Surrogate-model predictions

surrogate r²SCAN+rVV10 run on Ni2In3(01-11) (P-3m1)/LaMg(100) (Pm-3m) stack finished: work of separation = 2.14 J/m2
surrogate r²SCAN+rVV10 run on Mg(0001) on Pb-ended PbTiO3(100) (tetragonal perovskite structure) (remark: this method failed a lab check: a work of adhesion's change between two substrates) finished: work of separation = 0.65 J/m2
surrogate r²SCAN+rVV10 run on Tm(10-11) (P6_3/mmc)/CrSi2(10-10) (P6_222) stack (remark: this method failed a lab check: work of separation) finished: work of separation = 3.69 J/m2
surrogate r²SCAN+rVV10 run on Co(0001) (P6_3/mmc)/NaN3(11-20) (R-3m) stack (remark: this method failed a lab check: work of separation) finished: work of separation = 0.53 J/m2
surrogate r²SCAN+rVV10 run on SrSn(001) (Cmcm)/Ti2InN(0001) (P6_3/mmc) stack finished: work of separation = 2.1 J/m2
surrogate r²SCAN+rVV10 run on Pm-3m TiRu(100) on Pbcn W2C(101) finished: work of separation = 5.63 J/m2
surrogate r²SCAN+rVV10 run on NbRh3(110) (Pm-3m)/YIr2(110) (Fd-3m) stack finished: work of separation = 5.39 J/m2
surrogate r²SCAN+rVV10 run on SnF3(100) (Fm-3m)/LiAlGe(110) (F-43m) stack finished: work of separation = 1.39 J/m2
surrogate r²SCAN+rVV10 run on BiI3(01-12) (R-3)/BaMoO4(112) (I4_1/a) stack finished: work of separation = 0.44 J/m2
surrogate r²SCAN+rVV10 run on TaSi2(0001) (P6_422)/InSe(0001) (R3m) stack (remark: this method failed a lab check: work of separation) finished: work of separation = 0.67 J/m2
surrogate r²SCAN+rVV10 run on Pm-3n Mo3Si(100) on Fm-3m Tl2PtCl6(100) (remark: this method failed a lab check: work of separation) finished: work of separation = 1.63 J/m2
surrogate r²SCAN+rVV10 run on Al(111)/WO3(010) interface (remark: this method failed a lab check: a work of adhesion's change between two substrates) finished: work of separation = 1.63 J/m2
surrogate r²SCAN+rVV10 run on Pd2B(110) (Pnnm)/Cs2SnCl6(111) (Fm-3m) stack (remark: this method failed a lab check: work of separation) finished: work of separation = 0.57 J/m2
surrogate r²SCAN+rVV10 run on P63/mmc Ti(10-10) on P-6m2 GaSe(0001) (remark: this method failed a lab check: work of separation) finished: work of separation = 2.26 J/m2
surrogate r²SCAN+rVV10 run on Ce(001)/N-terminated Ta2N(−12−11) interface (remark: this method has passed no lab check, and failed one on pairs that react) finished: work of separation = 2.98 J/m2
surrogate r²SCAN+rVV10 run on Zn(0001)/zinc blende-type BN(110) interface (remark: this method failed its lab check) finished: work of separation = 0.62 J/m2